| Compound | Space group | Case | Method | E_f [eV] |
|---|---|---|---|---|
| VHfP | Pnma, no. 62 | neutral vanadium monovacancy, V-rich regime | ML-r²SCAN | 1.96 |
| Sn2Na2Se3 | C2/c, no. 15 | neutral Na monovacancy, Na-rich regime | ML-r2SCAN+rVV10 | 2.40 |
| W2RaO6 | P-31m, no. 162 | neutral O monovacancy, O-rich regime | ML-r²SCAN | 5.26 |
| V2InLi3O8 | Pnnm, no. 58 | neutral O monovacancy, O-rich regime | ML-r²SCAN | 4.57 |
| TaO | Pm-3m | neutral O vacancy, O-rich | ML-r²SCAN | 5.73 |
| RbTlCr2O8 | P-3 | neutral Rb vacancy, Rb-rich | ML-r2SCAN+U | 6.29 |
| MoWS4 | P-6m2, no. 187 | neutral W monovacancy, W-rich regime | ML-r2SCAN+rVV10 | 6.94 |
| CdPd6Sc5 | Immm, no. 71 | neutral Pd monovacancy, Pd-rich regime | ML-r²SCAN | 1.84 |
| Na4Al3Ge3O12I | P21/c | neutral O vacancy, O-rich | ML-r²SCAN | 4.04 |
| Cr2SiO4 | Pnma | neutral Si vacancy, Si-rich | ML-r²SCAN | 4.41 |
| Ru2IrO7 | C2/c | neutral O vacancy, O-rich | ML-r²SCAN | 2.59 |
| Al3GaN4 | Cm, no. 8 | neutral Al monovacancy, Al-rich regime | ML-r²SCAN | 9.51 |
| HfCaTeO6 | P312, no. 149 | neutral O monovacancy, O-rich regime | ML-r²SCAN | 3.08 |
| SbScSe2 | C2/c | neutral Sb vacancy, Sb-rich | ML-r2SCAN+rVV10 | 0.19 |
| TiZrO4 | I4_1/a, no. 88 | neutral Zr monovacancy, Zr-rich regime | ML-r²SCAN | 16.00 |
| Ir2Na2O7 | I4_1md, no. 109 | neutral Na monovacancy, Na-rich regime | ML-r²SCAN | 4.00 |
| InSc3Si2 | Immm, no. 71 | neutral Si monovacancy, Si-rich regime | ML-r2SCAN+rVV10 | 2.12 |
| trigonal Ge4Sb2Te7 | - | neutral Te monovacancy, Te-rich regime | ML-r²SCAN | 1.40 |
| Sc4KB6O2 | P-3m1, no. 164 | neutral Sc monovacancy, Sc-rich regime | ML-r²SCAN | 4.40 |
| Ti8GeSi7 | P-1, no. 2 | neutral Si monovacancy, Si-rich regime | ML-r²SCAN | 2.55 |
| Mg3Cd2S5 | P-3 | neutral Mg vacancy, Mg-rich | ML-r2SCAN+rVV10 | 5.56 |
| NiVSi | Pnma, no. 62 | neutral Ni monovacancy, Ni-rich regime | ML-r²SCAN | 2.15 |
| Nd2Ce2F | P4/mmm, no. 123 | neutral Ce monovacancy, Ce-rich regime | ML-r2SCAN+rVV10 | 1.72 |
| CdCs4Te3 | P2_13, no. 198 | neutral Cs monovacancy, Cs-rich regime | ML-r2SCAN+rVV10 | 2.90 |
| Ge2SeS | P2_1/m, no. 11 | neutral Ge monovacancy, Ge-rich regime | ML-r2SCAN+rVV10 | 1.26 |
| ZrTe2Se | P2_1/m, no. 11 | neutral Te monovacancy, Te-rich regime | ML-r2SCAN+rVV10 | 0.52 |
| H13C15SN3 | P-1 | neutral C vacancy, C-rich | ML-r²SCAN | 0.14 |
| Fe9Ti2Zr | R-3m, no. 166 | neutral Zr monovacancy, Zr-rich regime | ML-r²SCAN | 4.17 |
| CuCa2AsTe | P6_3/mmc, no. 194 | neutral Cu monovacancy, Cu-rich regime | ML-r²SCAN | -0.10 |
| Ir3Ca | P6_3/mmc, no. 194 | neutral Ir monovacancy, Ir-rich regime | ML-r²SCAN | 0.77 |
| SnCa10GeN8 | Imma, no. 74 | neutral N monovacancy, N-rich regime | ML-r²SCAN | 1.00 |
| Ag2HgSiTe3Se | Cm | neutral Ag vacancy, Ag-rich | ML-r2SCAN+rVV10 | 0.16 |